Estimated by a model fitted to DFT

## BeO (P63mc), -1 state of the Sb_Be-V_Be pair, wurtzite
surrogate r2SCAN results
energy barrier for diffusion (excluding formation): 2.53 eV

## 4H-SiC, nearest-neighbour pair of Au occupying one C site and the Mn interstitial
ML-HSE06 results
binding energy for all-neutral constituents: 2.87 eV

## monoclinic Ga2O3, Te on O's site next to interstitial Mn
ML-estimated HSE06 results
binding energy (positive if they attract) (Te_O(0) + Mn_i(0) → Te_O–Mn_i(0)): 0.2 eV

## crystalline InGaZnO4, with Ga and Zn ordered in rows, nearest-neighbour pair of a vacant O site and substitutional Re on the In site
ML-HSE06 results
remark: shallow levels aren't counted
+1/0 ionization level above the VBM: 2.83 eV

## α-quartz SiO2, single Sn atom replacing Si and the K interstitial side by side
surrogate HSE06 results
pair binding energy (Sn_Si(0) + K_i(-1) → Sn_Si–K_i(-1)): 3.42 eV

## c-Si, Na interstitial directly beside Na at an interstitial site
surrogate HSE06 results
fixed-charge binding energy (q = +2): -0.36 eV

## m-ZrO2, interstitial Na next to interstitial O
surrogate HSE06 results
association energy for Na_i(+1) + O_i(+1) → Na_i–O_i(+2): -0.01 eV

## monoclinic HfO2, nearest-neighbor pair of yttrium in place of one hafnium atom and phosphorus at an oxygen site
ML-estimated HSE06 results
binding energy (positive if they attract) (Fermi level at the conduction band's bottom): -0.25 eV

## bulk 2H-MoS2, Mo on S's site next to O on S's site
estimated HSE06 results
binding energy (attraction positive) for Mo_S(+1) + O_S(0) → Mo_S–O_S(+1): 0.15 eV

## zinc-blende ZnSe, Mn(Zn) diffusing via V(Zn), q = 0
ML-predicted HSE06 results
migration enthalpy: 1.59 eV

## rock-salt MgO, In_Mg substitution next to a vacancy on the Mg site
ML-estimated HSE06 results
complex binding energy for total charge -1: 0.91 eV

## Si2N2O, mobile interstitial C [-2], orthorhombic
ML-estimated r2SCAN results
rate-limiting migration barrier: 2.12 eV

## In0.5Ga0.5As, with In and Ga in alternate (001) planes (the real alloy is mostly random), As_In-Cl_i pair
ML-predicted HSE06 results
binding energy (positive if they attract) (As_In(+1) + Cl_i(0) → As_In–Cl_i(+1)): 1.2 eV

## zinc-blende InP (F-43m), germanium substituting for indium beside a Ga_P substitution
ML-estimated HSE06 results
remark: shallow levels aren't counted
0/-1 thermodynamic level (from VBM): 0.83 eV

## Y2O3 (Ia-3), Cd interstitial in the 0 charge state, bixbyite
ML-r2SCAN results
migration barrier: 0.59 eV

## CdTe (F-43m), diffusing Mn interstitials [+1], zinc-blende
estimated r2SCAN results
activation energy for migration: 0.49 eV